Compound	Symmetry	Functional	ρ × λ (worst axis) [×10⁻¹⁶ Ω m²]
rhombohedral K4BaZn6Bi9Pt3	#148	ML-r²SCAN+rVV10	126
orthorhombic Hf3Ru4B	#47	ML-DFT (r2SCAN)	26.3
ScNi2Ga5	Immm	ML-DFT (r2SCAN)	17.3
orthorhombic Ac3La9Sb2S8	#63	ML-DFT (r2SCAN)	49.0
Cu6RhAg	P4/mmm	ML-DFT (r2SCAN)	11.8
tetragonal SrCo2AsP	#107	ML-DFT (r2SCAN)	21.1
tetragonal Pd9RhSb2	#123	ML-DFT (r2SCAN)	28.7
orthorhombic ScRu4Ga3	#47	ML-DFT (r2SCAN)	13.3
tetragonal NiIrGaAl	#99	ML-DFT (r2SCAN)	15.0
hexagonal Sc2Rh3Si	#194	ML-DFT (r2SCAN)	26.6
monoclinic SiHfIr2	#8	ML-DFT (r2SCAN)	39.7
TiPd2B2C	I4/mmm	ML-DFT (r2SCAN)	14.3
monoclinic Ni4CuN	#15	ML-DFT (r2SCAN)	21.3
orthorhombic Ba2HfNb2O8	#62	ML-DFT (r2SCAN)	129
rhombohedral Ta2Al5ZnRhAu	#166	ML-DFT (r2SCAN)	30.3
orthorhombic Sc2Ir7	#69	ML-DFT (r2SCAN)	16.0
monoclinic Ag2C8Y	#12	ML-DFT (r2SCAN)	61
tetragonal Sr2Au4AlSn3	#115	ML-DFT (r2SCAN)	18.9
tetragonal Dy3MgAs12	#123	ML-DFT (r2SCAN)	28.9
monoclinic MoCr2In8	#12	ML-DFT (r2SCAN)	45.6
monoclinic Ti8Ge3Te4S	#12	ML-DFT (r2SCAN)	60
orthorhombic YScInSn	#47	ML-DFT (r2SCAN)	19.3
orthorhombic CuMnGeS4	#74	ML-DFT (r2SCAN)	48.4
orthorhombic Ba2Rh3P3	#71	ML-DFT (r2SCAN)	47.1